# Machine-learning estimates for possibly hypothetical materials (not simulated directly)

Calculations on CsTlV2SO9 (P21/m) with ML-DFT (r2SCAN) yield an estimated VBM–CBM gap of 3.13 eV.

With ML-r2SCAN+rVV10, we obtain for IrWSe5 (P21/m) an estimated VBM–CBM gap of 0.00 eV.

Calculations on Li2YON (P3m1) with ML-r2SCAN+rVV10 yield an estimated VBM–CBM gap of 3.16 eV.

With ML-r2SCAN+U, we obtain for Mn2Hg2O5 (R-3m) an estimated VBM–CBM gap of 0.05 eV.